None of the values below was calculated or measured; each is a machine-learned estimate of what the named method would yield. Some random noise has been added.

Question: For one nitrogen atom in an interstitial position sitting between the YPd$_{3}$ film and the Si(001) surface (remark: an idealized interface), what is the segregation energy (final minus initial energy as the dopant leaves the semiconductor interior for the best interface site) in estimated r2SCAN? Answer: -2.96 eV.
The estimated r2SCAN dopant segregation energy (positive if the dopant prefers the semiconductor interior to every interface site) for an interface between Ga and Si(111) containing the tellurium-on-Si substitution (remark: an idealized interface) is -2.4 eV.
For the interfacial dopant segregation energy for a single chromium interstitial at the interface that Si(001) forms with YZn (relaxed from COD 1541248) (remark: an idealized interface), the estimated r2SCAN value is -1.8 eV.
Turning to arsenic at a site normally held by Ge sitting between the Sb film and the Ge(110) surface (remark: an idealized interface), the estimated r2SCAN best-site segregation energy (interface minus semiconductor interior) amounts to about -0.56 eV.
In the estimated r2SCAN description of one hafnium atom in an interstitial position at the interface between ScSi and Si(111) (remark: an idealized interface), the segregation energy (final minus initial energy as the dopant leaves the semiconductor interior for the best interface site) is -1.19 eV.
In this work, the segregation energy (negative when the best interface site is more stable than a site inside the semiconductor) for an interstitial fluorine atom in the interfacial region of Hf/Si(110) (remark: an idealized interface) at the estimated r2SCAN level is -2.68 eV.
For a substitutional sulfur atom at the junction of ZrNi$_{2}$Ga (relaxed from COD 1522464) and Ge(110) (remark: an idealized interface), we find the estimated r2SCAN interfacial segregation energy (energy at the preferred interface site, taking the semiconductor interior as zero) to be -3.33 eV.
Question: For hydrogen at an interstitial site at the boundary between Si(110) and a film of Ta$_{3}$Sn (relaxed from COD 4123983) (remark: an idealized interface), what is the segregation energy (dopant energy at the best interface site minus that inside the semiconductor) in estimated r2SCAN? Answer: -1.43 eV.
Here the segregation energy (best interface site versus semiconductor bulk, negative values favour pile-up) for an interstitial aluminum atom at the junction of Li (bcc) and Si(111) (remark: an idealized interface) is given by estimated r2SCAN as -2.0 eV.
The estimated r2SCAN value of the segregation energy for a-Sn$_{0.6}$Zn$_{0.4}$O$_{1.6}$ on Si(001) with interstitial zinc at the interface (remark: an idealized interface; a learned potential made the glass) is about -2.1 eV.
Next is silver at an interstitial site at the junction of C$_{49}$-TiSi$_{2}$ and Ge(001) (remark: an idealized interface), where estimated r2SCAN puts the solute segregation energy (energy with the dopant at its preferred interface site less that with it in the semiconductor) at -1.9 eV.
Q: What is the estimated r2SCAN bulk-to-interface transfer energy (dopant energy at the best interface site minus that in the semiconductor) for a single platinum interstitial at the interface of Si(001) with an overlayer of Mo$_{3}$Ga (remark: an idealized interface)? A: -2.5 eV.
